These calculated values have been blurred a little, so none is exact

We ran approximate HSE06 on a complex of substitutional Li on the Ga sublattice and Li in place of one Ga atom in α-GaN (remark: the host may rearrange around Li_Ga–Li_Ga(0)) and found that its binding energy (positive if they attract) (Li_Ga(0) + Li_Ga(0) → Li_Ga–Li_Ga(0)) is 1.72 eV. We ran approximate HSE06 on the N_C-V_C pair with charge +2 in SiC (3C, unpaired electrons: 1) and found that its migration barrier (in all three dimensions) is 4.94 eV. When B on the Si sublattice and the Al-on-Si substitution on neighbouring sites in silicon is calculated with approximate HSE06 (remark: Al_Si–B_Si(0) may not be converged), the 0/-1 level relative to the VBM is -0.05 eV. We ran approximate HSE06 on the 1NN complex of a single Sn atom replacing Si with one O atom in an interstitial position in alpha-quartz SiO2 (P3221) (remark: the host may rearrange around Sn_Si–O_i(-1)) and found that its stabilization energy of the pair in Sn_Si(0) + O_i(-1) → Sn_Si–O_i(-1) is 0.69 eV. We ran approximate HSE06 on the B-on-Ge substitution paired with one C atom in place of a host Si atom at nearest-neighbour distance in zinc-blende SiGe (F-43m) (an ordered alloy) (remark: B_Ge–C_Si(-1) can rearrange into a lower defect; C_Si(0) can rearrange into a lower defect) and found that its binding energy, neutral complex from neutral partners is -0.88 eV. When the Na_Sr substitutional defect in the first coordination shell of Nb at a site normally held by Ti in tetragonal SrTiO3 (I4/mcm) is calculated with approximate HSE06 (remark: sensitive to the host's soft mode; the perfect host can distort, which the reference lacks), the binding energy of the 0 complex is -0.04 eV. When a complex of substitutional germanium on the gallium sublattice and the oxygen vacancy in β-Ga2O3 is calculated with approximate HSE06, the complex binding energy for total charge +1 is 0.46 eV. When a vacancy left by a missing N atom immediately neighbouring substitutional Hf on the Al site in wurtzite AlN is calculated with approximate HSE06 (remark: Hf_Al–v_N(+4) may not be converged; at or just beyond a band edge in HSE06), the +4/+3 level, VBM-referenced is -0.74 eV. We ran approximate HSE06 on the Ge_Al-Zn_Al complex in corundum (Al2O3) and found that its energy gain upon Ge_Al(-1) + Zn_Al(-1) → Ge_Al–Zn_Al(-2) is -0.04 eV. When Al on Ge's site next to interstitial O in germanium is calculated with approximate HSE06, the pair binding energy at total charge -1 is 0.54 eV. When the As_Ga-Si_Ga pair in zinc-blende GaAs (F-43m) is calculated with approximate HSE06, the transition level above valence band (+3/+2) is 0.22 eV. We ran approximate r2SCAN on vacancy-mediated Zr diffusion in Rh (Fm-3m) (fcc, on Rh's site, paired with a vacancy of Rh) and found that its rate-limiting migration barrier (in all three dimensions) is 2.22 eV. We ran approximate HSE06 on Y on the Hf sublattice in the first coordination shell of the F-on-O substitution in monoclinic HfO2 (P21/c) and found that its complex binding energy, F_O(0) + Y_Hf(-1) → F_O–Y_Hf(-1) is 0.8 eV. When a complex of Cl on the O sublattice and the Mg_Zr substitutional defect at nearest-neighbour separation in monoclinic ZrO2 is calculated with approximate HSE06, the binding energy (positive if they attract) (Fermi level at the conduction band's bottom) is 0.98 eV. When Al migration by the interstitial mechanism in ZnS (F-43m) (zinc-blende, charge +1) is calculated with approximate HSE06, the migration barrier (in all three dimensions) is 0.72 eV. When the C-on-O substitution immediately neighbouring Ti occupying one Hf site in Hf0.5Zr0.5O2 in hafnia's polar orthorhombic form, with Hf and Zr in alternate (001) planes is calculated with approximate HSE06, the complex binding energy, C_O(+2) + Ti_Hf(0) → C_O–Ti_Hf(+2) is 1.92 eV. We ran approximate r2SCAN on In migration by the interstitial mechanism in BN (P63/mmc) (hexagonal, charge +1) and found that its activation energy for migration (within the (0 0 1) plane) is 0.31 eV. We ran approximate HSE06 on Hf on In's site next to N on O's site in c-In2O3 (remark: Hf_In–N_O(+3) has rearranged away from the named sites) and found that its ε(+3/+2) − E_V is 0.6 eV. When a nearest-neighbor pair of Y replacing a Sn atom and substitutional N on the O sublattice in litharge-type SnO is calculated with approximate HSE06 (remark: N_O–Y_Sn(0) has rearranged away from the named sites), the binding energy with pair and constituents neutral is 0.7 eV. When Si on In's site next to Zn on Ga's site in In0.5Ga0.5As, with In and Ga in alternate (001) planes (the real alloy is mostly random) is calculated with approximate HSE06, the binding energy (positive if they attract) (Fermi level at the conduction band's bottom) is 0.34 eV. We ran approximate r2SCAN on diffusing P interstitials, q = -1 in zinc-blende AlAs and found that its energy barrier for diffusion (excluding formation) (in all three dimensions) is 0.51 eV. When the -1 state of mobile interstitial B in Si2N2O (orthorhombic) is calculated with approximate HSE06, the hopping barrier for long-range diffusion (within the (0 0 1) plane) is 3.29 eV. When Sn(Ti) diffusing via V(Ti) in charge state -4 in TiO2 (rutile) is calculated with approximate HSE06, the migration energy (along [0 0 1]) is 2.68 eV. We ran approximate r2SCAN on Se_Te with a neighbouring V_Te with charge +2 in ZnTe (zinc-blende) and found that its energy barrier for diffusion (excluding formation) (in all three dimensions) is 1.84 eV.